Neural-network predictions (not first-principles results):

ML-r2SCAN+rVV10 run on Y2GeSe4 (C2/m) finished: vibrational contribution to the free energy at 100 K = 16.7 meV/atom
ML-r2SCAN+rVV10 run on SnF4 (P21/c, #14) finished: electron density-of-states effective mass = 0.58 m_0
ML-r2SCAN run on TiAg4Zn5 (P4/mmm, #123) finished: C33 = 122 GPa
ML-r2SCAN+rVV10 shifted to the HSE06 gap run on MnZnTe2 (P-4m2, #115) finished: ordinary refractive index at 589 nm = 2.92
ML-r2SCAN run on Ge2Fe3Au (P63/mcm, #193) finished: maximum local magnetic moment = 2.70 Bohr magnetons
ML-r2SCAN run on Li2TaNbO6 (R3, #146) finished: basal-plane hole effective mass = 2.43 m_0
ML-r2SCAN run on BaCaAg2As2 (P-3m1, #164) finished: r²SCAN bandgap excluding SOC = 0.22 eV
ML-r2SCAN run on NaBi2O4 (Cmmm, #65) finished: magnetic moment per atom = 0.000 μ_B/atom
ML-r2SCAN+U shifted to the HSE06 gap run on SrAcCrS4 (I4mm) finished: Δn (long-wavelength limit) = 0.057
ML-r2SCAN+rVV10 run on Hf2Nb3S (Cm) finished: λ_dip (reflectance) = 457 nm
ML-r2SCAN with spin–orbit coupling run on H12C4N5Cl2O5 (C2/c, #15) finished: coefficient α of the linear-in-k spin splitting in the conduction band = 0.0000 eV Å
ML-r2SCAN+U run on CrGe2O6 (P-1, #2) finished: estimated E_g^dir = 0.70 eV